CdZnTeS (R3m), Zn vacancy, in the growth that favours it most by ML-r2SCAN with HSE06 band edges (remark: further charges may be stable) → formation energy with the Fermi level at midgap 0.65 eV
Cu₁₀Te₄S₁₃ (Cm), F substituting for S (F_S), optimal growth conditions for forming the defect by ML-r2SCAN with HSE06 band edges (remark: further charges may be stable) → formation energy with the Fermi level at midgap 1.02 eV